Within ML-r²SCAN+rVV10, amorphous Hf65N29H6 at 2.559 g/cm³ (remark: a learned potential made the glass) is found to have a Young's modulus E of 185 GPa.
A P self-interstitial in Sr3Al2P4 (C2/c) was studied in ML-r²SCAN+rVV10 with HSE06 band edges (remark: further charges may be stable), where its (−1/0) CTL above the VBM equals 0.87 eV.
Within ML-r²SCAN+rVV10 with HSE06 band edges, a NiSi2(110) contact to ML GaTe (remark: this method failed a lab check) is found to have an electron barrier height of 0.86 eV.
Within an ML model of a dielectric-dependent hybrid + spin-orbit coupling, LaSc0.25Al0.75O3/KTaO3, (001) orientation, at the in-plane lattice constant of SrSnO3 (remark: this method failed a lab check) is found to have a VBM of LaAl0.75Sc0.25O3 relative to KTaO3 of 0.02 eV.